Surrogate-model predictions

When CaWO₄ (001) with a SrWO₄ (112) overlayer is calculated with ML-estimated r2SCAN+rVV10, the interface separation energy is 0.92 J/m2.

We ran ML-estimated r2SCAN+rVV10 on IrP₃ (100) with a SrZnF₄ (001) overlayer and found that its interface separation energy is 0.48 J/m2.

We ran ML-estimated r2SCAN+rVV10 on Immm V3B4(001) on Pnma LaYO3(001) (remark: this method failed a lab check: work of separation) and found that its interface separation energy is 2.22 J/m2.

When SrMg (100) with a ZrB₂ (112̄0) overlayer is calculated with ML-estimated r2SCAN+rVV10, the interface separation energy is 2.63 J/m2.

We ran ML-estimated r2SCAN+rVV10 on hexagonal GaN (112̄0) with a LaCuO₃ (011̄2) overlayer (remark: this method failed a lab check: work of separation) and found that its interface separation energy is 2.9 J/m2.

When Ni (111) on a molybdenum disilicide-structured WSi₂ (001) substrate is calculated with ML-estimated r2SCAN+rVV10 (remark: this method has passed no lab check, and failed one on pairs that react), the work of interfacial separation per unit area is 4.62 J/m2.

We ran ML-estimated r2SCAN+rVV10 on I4/mcm Co2B(101) on I4/mcm Hf2Si(101) and found that its interface separation energy is 4.29 J/m2.

We ran ML-estimated r2SCAN+rVV10 on P-3m1 Ni2In3(10-10) on Im-3m Na(111) and found that its interface separation energy is 1.4 J/m2.

We ran ML-estimated r2SCAN+rVV10 on Pt (001) on a TaN-ended TaN (0001) (ε-TaN type) substrate (remark: this method has passed no lab check, and failed one on pairs that react) and found that its work of interfacial separation per unit area is 2.69 J/m2.

When Mo₂B (001) with a HfMo₂ (110) overlayer is calculated with ML-estimated r2SCAN+rVV10, the interface separation energy is 5.2 J/m2.

We ran ML-estimated r2SCAN+rVV10 on HoNiSb (110) with an YPtSb (100) overlayer and found that its interface separation energy is 1.84 J/m2.

When As₂Te₃ (100) with a WC (101̄0) overlayer is calculated with ML-estimated r2SCAN+rVV10 (remark: this method failed a lab check: work of separation), the interface separation energy is 0.66 J/m2.